monoclinic PdAlCo in Cm, No. 8 by ML-r2SCAN meta-GGA -> predicted energy gap 0.0 eV
hexagonal C<sub>13</sub>H<sub>10</sub>FNO in P6<sub>3</sub>/mmc, No. 194, 300 K by ML-r2SCAN meta-GGA -> isotopically pure κ<sub>ph</sub> 1.9 W m-1 K-1
trigonal Ba<sub>3</sub>FeGe<sub>2</sub>O<sub>9</sub> in P-3m1, No. 164 by ML-r2SCAN meta-GGA -> formation enthalpy -2.3 eV/atom
HfSi<sub>2</sub>/SiGe(001) contact by ML-r2SCAN meta-GGA -> specific interface energy γ<sub>i</sub> 1.1 J m⁻²
Sc4As2PtAg in R-3m by ML-r2SCAN meta-GGA -> shear modulus 40 GPa
tetragonal Tl<sub>2</sub>P<sub>4</sub>S<sub>17</sub> in P-4n2, No. 118, 300 K by ML-r²SCAN+rVV10 -> isotopically pure κ<sub>ph</sub> 0.3 W m-1 K-1
RbLiGdF5 in C222 by ML-r2SCAN meta-GGA -> shear modulus 20 GPa
Ca2Zn2SiGe in P4mm, (110) surface by ML-r2SCAN meta-GGA -> specific surface energy 0.9 J m⁻²